Rough figures, taken from calculations and perturbed at random.

At the approximate r²SCAN+rVV10 with HSE06 band edges level, the valence offset (film less substrate) for P4/nmm Bi2OS2(001) on Fm-3m SrF2(110) is about 4.40 eV.
For a system consisting of fluorite CaF2(110) covered by cubic CsF(100), the approximate r²SCAN+rVV10 with HSE06 band edges valence offset (film less substrate) is 0.94 eV.
Density functional theory with approximate r²SCAN+rVV10 with HSE06 band edges puts the valence offset (film less substrate) for Pm-3m CsPbCl3(110) on Fd-3m La2Hf2O7(110) at 2.23 eV.
Note on orthorhombic NdGaO3(100) covered by orthorhombic GeSe(001) (remark: 4f levels left out): valence offset (film less substrate) with approximate r²SCAN+rVV10 with HSE06 band edges is about 2.73 eV.
The approximate r²SCAN+rVV10 with HSE06 band edges value of the valence offset (film less substrate) for rhombohedral MoS2(0001) covered by SiC(111)B [F-43m] is about -0.3 eV.
The valence offset (film less substrate) that approximate r²SCAN+rVV10 with HSE06 band edges assigns to Immm CsO(010) on Fm-3m PbSe(111) is 0.7 eV.
The valence offset (film less substrate) that approximate r²SCAN+rVV10 with HSE06 band edges assigns to P-3m1 PtS2(0001) on Fd-3m ZnAl2S4(111) is 0.43 eV.
